Machine-learning estimates, not calculations

At the ML-estimated r2SCAN+rVV10 level, cubic Al (100) with a hexagonal Os (101̄0) overlayer shows a work of separation of 4.57 J/m².

According to ML-estimated r2SCAN+rVV10, I-4 ZnGa2Te4(100) on I4/mmm SnF4(001) has a work of separation of 0.21 J/m².

According to ML-estimated r2SCAN+rVV10, P4132 Ta3Al2C(110) on Pm-3m SrTl(110) has a work of separation of 2.23 J/m².

According to ML-estimated r2SCAN+rVV10, orthorhombic MgGeN₂ (010) with a tetragonal Sr₂ZnN₂ (001) overlayer has a work of separation of 1.87 J/m².

According to ML-estimated r2SCAN+rVV10, monoclinic Ca₃WO₆ (101̄) with a cubic ScSe (100) overlayer (remark: this method failed a lab check: work of separation) has a work of separation of 1.46 J/m².

According to ML-estimated r2SCAN+rVV10, cubic LaPt₂ (100) with a cubic BaMoO₃ (100) overlayer has a work of separation of 3.22 J/m².

At the ML-estimated r2SCAN+rVV10 level, C2/m TaSb2(001) on Pnma BeAl2O4(100) (remark: this method failed a lab check: work of separation) shows a work of separation of 1.73 J/m².

According to ML-estimated r2SCAN+rVV10, cubic Pr₂O₃ (100) with a cubic V₃Sn (100) overlayer (remark: this method failed a lab check: work of separation) has a work of separation of 2.04 J/m².

According to ML-estimated r2SCAN+rVV10, tetragonal Cr₅B₃ (001) with a cubic PrMg (110) overlayer has a work of separation of 3.29 J/m².

At the ML-estimated r2SCAN+rVV10 level, P63/mmc Ta2AlC(0001) on P63/mmc TaS2(0001) shows a work of separation of 2.91 J/m².

At the ML-estimated r2SCAN+rVV10 level, orthorhombic CaAg (010) with a tetragonal Gd₂BiO₂ (001) overlayer shows a work of separation of 2 J/m².

At the ML-estimated r2SCAN+rVV10 level, cubic KI (110) with a cubic HoRh (110) overlayer (remark: this method failed a lab check: work of separation) shows a work of separation of 0.71 J/m².

According to ML-estimated r2SCAN+rVV10, cubic BN (110) with a monoclinic TaSe₃ (101̄) overlayer (remark: this method failed a lab check: work of separation) has a work of separation of 0.29 J/m².

According to ML-estimated r2SCAN+rVV10, trigonal Ni₂In₃ (101̄0) with a cubic NiAl (110) overlayer has a work of separation of 2.39 J/m².

At the ML-estimated r2SCAN+rVV10 level, cubic SrO (100) with a hexagonal Pt₂Si₃ (101̄0) overlayer (remark: this method failed a lab check: work of separation) shows a work of separation of 1.16 J/m².

At the ML-estimated r2SCAN+rVV10 level, tetragonal BaSrTi₂O₆ (100) [perovskite (110)] with an orthorhombic YScO₃ (100) overlayer shows a work of separation of 2.68 J/m².

According to ML-estimated r2SCAN+rVV10, tetragonal RuO₂ (110) with an orthorhombic Ta₅B₆ (010) overlayer has a work of separation of 3.57 J/m².

At the ML-estimated r2SCAN+rVV10 level, R-3m PtTe(0001) on R-3m Bi3Se4(0001) shows a work of separation of 0.3 J/m².

At the ML-estimated r2SCAN+rVV10 level, P63/mcm Ti5Si3(10-11) on P63/mmc SrCuAs(11-20) (remark: this method failed a lab check: work of separation) shows a work of separation of 1.86 J/m².

At the ML-estimated r2SCAN+rVV10 level, cubic Ag₂O (110) with a cubic Mo₃Al₂C (100) overlayer (remark: this method failed a lab check: work of separation) shows a work of separation of 3.46 J/m².

At the ML-estimated r2SCAN+rVV10 level, rhombohedral RbTbS₂ (101̄4) with a monoclinic Ga₄GeO₈ (001) overlayer shows a work of separation of 0.8 J/m².

At the ML-estimated r2SCAN+rVV10 level, tetragonal Nb₃B₂ (100) with a tetragonal NbRu (110) overlayer shows a work of separation of 5.06 J/m².

According to ML-estimated r2SCAN+rVV10, tetragonal AgAuF₄ (112) with an orthorhombic YF₃ (101) overlayer has a work of separation of 0.65 J/m².

According to ML-estimated r2SCAN+rVV10, orthorhombic ZnSiN₂ (100) with a tetragonal PdHg (101) overlayer (remark: this method failed a lab check: work of separation) has a work of separation of 1.76 J/m².

According to ML-estimated r2SCAN+rVV10, Pna21 CdP2(100) on R-3c Ga2O3(01-12) has a work of separation of 1.06 J/m².

At the ML-estimated r2SCAN+rVV10 level, Cu(111) on OsO2(101) (rutile structure) (remark: this method has passed no lab check, and failed one on pairs that react) shows a work of separation of 1.84 J/m².

At the ML-estimated r2SCAN+rVV10 level, orthorhombic Bi₂TeO₅ (100) with a cubic BaMoO₃ (100) overlayer (remark: this method failed a lab check: work of separation) shows a work of separation of 1.36 J/m².

According to ML-estimated r2SCAN+rVV10, tetragonal MnF₂ (110) with a cubic Rb₂TeCl₆ (110) overlayer has a work of separation of 0.38 J/m².

At the ML-estimated r2SCAN+rVV10 level, cubic TaC (100) with a tetragonal NbPd₃ (001) overlayer shows a work of separation of 3.31 J/m².

At the ML-estimated r2SCAN+rVV10 level, tetragonal AgInS₂ (110) with a tetragonal CuInSe₂ (110) overlayer shows a work of separation of 1.09 J/m².

According to ML-estimated r2SCAN+rVV10, I41md NbP(101) on P4/mmm FePt(001) has a work of separation of 4.23 J/m².

According to ML-estimated r2SCAN+rVV10, cubic YbHg (100) with a rhombohedral HgIn (011̄2) overlayer has a work of separation of 2.14 J/m².